Task: estimate the ML-DFT (r2SCAN) result for PdAu$_2$Zn$_6$ [C2/m].
Answer: lowest plasmon 12.0 eV

Task: estimate the ML-r²SCAN+rVV10 result for Al2LaSe3 [P-3m1].
Answer: universal anisotropy index 2.59